| formula | symmetry | functional | bulk-to-shear modulus ratio |
|---|---|---|---|
| CuAg5Au2 | Pbam | ML-DFT-r2SCAN | 3.9 |